Rough figures, taken from calculations and perturbed at random.

Next is C migration by the vacancy mechanism in HfO2 (Pca21, polar orthorhombic, on O's site, paired with a vacancy of O, charge 0), where approximate HSE06 puts the energy of the highest saddle point for an impurity jump at 1.82 eV.
Our approximate HSE06 estimate of the energy of the highest saddle point for an impurity jump for migration of the C_O–V_O pair in HfO2 (Pca2_1, polar orthorhombic, q = -2) is 3.0 eV.
We consider Ge migration by the vacancy mechanism in Ti (P63/mmc, hcp, on Ti's site, paired with a vacancy of Ti), for which the approximate r²SCAN energy of the highest saddle point for an impurity jump is 0.8 eV.
Note on Cl migration by the vacancy mechanism in LaAlO3 (R-3c, rhombohedral, on O's site, paired with a vacancy of O, charge +1) (remark: The final single points moved r2SCAN's barrier by +0.20 eV, so it depends on the k-points, or on which electronic state a run finds): energy of the highest saddle point for an impurity jump with approximate HSE06 is 3.81 eV.
Entry for Si migration by the vacancy mechanism in YOF (R-3m, rhombohedral, on Y's site, paired with a vacancy of Y, charge -2): approximate HSE06 energy of the highest saddle point for an impurity jump = 1.53 eV.
Next is Au migration by the vacancy mechanism in TaN (P-6m2, WC-type, on Ta's site, paired with a vacancy of Ta), where approximate r²SCAN puts the energy of the highest saddle point for an impurity jump at about 2.2 eV.
For reference, the approximate r²SCAN energy of the highest saddle point for an impurity jump for vanadium migration by the vacancy mechanism in Ni (Fm-3m, fcc, on Ni's site, paired with a vacancy of Ni) is 0.1 eV.
